Surrogate-model predictions

Within ML-estimated HSE06, an extra O atom between lattice sites in the first coordination shell of interstitial Cr in zinc-blende SiGe (an ordered alloy) is found to have a binding energy for E_F pinned at the conduction band's bottom of 0.54 eV.
Within ML-estimated HSE06, a nearest-neighbor pair of interstitial N and a F_i interstitial in wurtzite GaN [P63mc] is found to have an association energy for F_i(-1) + N_i(-1) → F_i–N_i(-2) of 0.16 eV.
A silicon atom occupying a germanium site paired with tellurium replacing a germanium atom in diamond-cubic Ge was studied in estimated HSE06, where its complex binding energy, Si_Ge(0) + Te_Ge(+2) → Si_Ge–Te_Ge(+2) equals -0.08 eV.
A vacancy left by a missing Zr atom and Sb on the Zr sublattice side by side in monoclinic ZrO2 was studied in ML-HSE06, where its reaction energy gain for Sb_Zr(-1) + v_Zr(-4) → Sb_Zr–v_Zr(-5) equals -0.27 eV.
Re substituting for Hf and interstitial Cu on neighbouring sites in HfZrO4 [Pc] (an ordered alloy) was studied in ML-HSE06, where its binding energy evaluated at the host's own trapped hole's level equals -2.13 eV.
A complex of a single Zn atom replacing Si and one Li atom in an interstitial position at nearest-neighbour separation in alpha-quartz SiO2 [P3221] was studied in ML-predicted HSE06, where its pair binding energy (Zn_Si(-2) + Li_i(+1) → Zn_Si–Li_i(-1)) equals 2.82 eV.
A nearest-neighbor pair of a Nb_Hf substitution and germanium on the hafnium site in HfSiO4 [I41/amd] was studied in ML-HSE06, where its pair binding energy for a Fermi level at the conduction band's bottom equals -0.73 eV.
Within estimated hybrid DFT (HSE06), the complex formed by an interstitial Mn atom and an interstitial vanadium atom in diamond cubic Si [No. 227] is found to have a binding energy (energy cost of separating the pair) for Fermi energy at the conduction band edge of 1.29 eV.
The Ge-on-Al substitution as a nearest neighbour of a single F interstitial in α-Al2O3 [R-3c] was studied in estimated HSE06, where its neutral binding energy equals 4.66 eV.
Within ML-HSE06, Sn at a C site paired with Sn substituting for Si in 4H-SiC is found to have a reaction energy gain for Sn_C(+1) + Sn_Si(0) → Sn_C–Sn_Si(+1) of -0.2 eV.
Within surrogate HSE06, a nearest-neighbor pair of a lithium atom at an interstitial site and an Ag_La substitution in hexagonal La2O3 is found to have a binding energy of the neutral pair of 4.66 eV.
A nearest-neighbor pair of substitutional silicon on the tungsten sublattice and aluminum in place of one tungsten atom in 2H-WSe2 was studied in estimated HSE06, where its fixed-charge binding energy (q = 0) equals 0.39 eV.
The 1NN complex of a single Fe atom replacing Hf with a vacancy left by a missing Hf atom in monoclinic HfO2 [P21/c] was studied in ML-estimated HSE06, where its fixed-charge binding energy (q = -4) equals -0.01 eV.
Within ML-estimated HSE06, S at a site normally held by O in the first coordination shell of substitutional Si on the In site in bixbyite In2O3 [Ia-3] is found to have a stabilization energy of the pair in S_O(+4) + Si_In(+1) → S_O–Si_In(+5) of 0.49 eV.
Within ML-HSE06, a complex of substitutional Sb on the In sublattice and a H_i interstitial in In0.5Ga0.5As, with In and Ga in alternate (001) planes (the real alloy is mostly random) is found to have a binding energy when E_F lies at the conduction band's bottom of -0.02 eV.
Within surrogate HSE06, Sc at a site normally held by Ge and a single Cl interstitial side by side in rutile GeO2 [P42/mnm] is found to have a binding energy for all-neutral constituents of 4.24 eV.